These calculated values have been blurred a little, so none is exact

{"formula": "α-Al2O3", "case": "Ca_Al-V_Al complex", "xc": "approximate HSE06", "remark": "Ca_Al–v_Al(0) can rearrange into a lower defect; Ca_Al–v_Al(-1) can rearrange into a lower defect; Ca_Al–v_Al can rearrange into a lower defect", "transition level below conduction band (0/-1) [eV]": 6.55}
{"formula": "β-Ga2O3", "sg": "C2/m", "case": "Be replacing a Ga atom next to C on the O site", "xc": "approximate HSE06", "remark": "Be_Ga–C_O(+5) has rearranged away from the named sites; Be_Ga–C_O(+5) may not be converged", "+5/+3 transition level relative to the CBM (downward) [eV]": 2.05}
{"formula": "4H-SiC", "case": "F atom occupying a C site next to N in place of one C atom", "xc": "approximate HSE06", "E_C − ε(+2/0) [eV]": 1.11}
{"formula": "polar orthorhombic HfO2", "sg": "Pca21", "case": "C_O-Zr_Hf complex", "xc": "approximate HSE06", "remark": "the host may rearrange around C_O–Zr_Hf(+4); C_O–Zr_Hf(+4) may not be converged", "energy of the +4/+3 transition below the conduction band bottom [eV]": 3.42}